Learned estimates of DFT results.

| Formula | Space group | System | Functional | Remark | Result |
|---|---|---|---|---|---|
| monolayer ZrS3 on Rh(100) | - | - | ML-r²SCAN+rVV10 | - | work of adhesion W_adh for rigid separation 3.62 J/m^2 |
| junction between MgS and GaP0.1875As0.8125, strained to GaAs (001) | - | - | ML-HSE06 + spin-orbit coupling | this method failed a lab check | conduction-band edge of GaAs0.8125P0.1875 above that of MgS -0.44 eV |
| ZrO2 | P42/nmc | (110) surface | an ML model of the study of adsorption in HSE06 (starting from r²SCAN's structures) | - | hydrogen adsorption energy calculated with the HSE06 hybrid functional 1.05 eV |
| GeIn2P4Zn | No. 31 | (210)-oriented surface | ML-RPBE | - | ΔE_H (RPBE) 0.04 eV |
| RbS3Si3 | No. 62 | (001)-oriented surface | ML-r²SCAN | - | ionization energy 3.78 eV |
| Ge4NiPt3S20Sn8 | No. 62 | - | ML-r²SCAN+rVV10 | - | E_form -0.47 eV per atom |
| crystalline Al3Ti/amorphous HfSiO4 interface | - | - | ML-r²SCAN | a learned potential made the glass | work of adhesion W_ad for rigid separation 1.38 J/m^2 |
| film of YGe3(010) on GaP(110) | - | - | ML-r²SCAN+rVV10 | this method failed a lab check | interfacial work of separation 1.78 J/m^2 |
| AsBa2O12Sc3W | No. 9 | - | ML-r²SCAN+U | - | electron band mass 2.8 m_0 |
| bilayer Cu3S2O6Br2 | - | - | ML-r²SCAN+rVV10 | this method failed a lab check | work of adhesion 0.246 J/m^2 |
| BBe8C2N | No. 123 | (110)-oriented surface | ML-r²SCAN | - | work function 3.22 eV |
| Bi2Ni3O12U2 | No. 2 | - | ML-r²SCAN+U | - | bulk modulus B_0 105 GPa |